Compound; Symmetry; Case; Method; Remark; Result
Ni3InGa2; P4/mmm, no. 123; -; ML-r²SCAN; -; plasma frequency 6.36 eV
Ti3Mn; Fm-3m, no. 225; (100) face; ML-r²SCAN; -; work function 3.43 eV
Zr (0001) on a PbF2 (110) substrate; -; -; ML-r²SCAN+rVV10; this method failed a lab check; work of separation 2.69 J/m²
Ho9Sc6CoSn3Ir2; R-3m, no. 166; -; ML-r²SCAN, from the Fermi surface; -; mean plasma frequency 1.68 eV
Cu (001) on a Li2SiO3 (100) substrate; -; -; ML-r²SCAN+rVV10; this method failed a lab check; work of separation 0.54 J/m²
Fm-3m BaSe(100) on C2/c SnNb2O6(100); -; -; ML-r²SCAN+rVV10 with HSE06 band edges; -; valence offset (film less substrate) 0.55 eV
c-BN (110)–Ti3Pt interface; -; -; ML-r²SCAN; -; interface energy 2.39 J/m²
Zr4AlGe; I422, no. 97; -; ML-r²SCAN; -; bulk modulus 116 GPa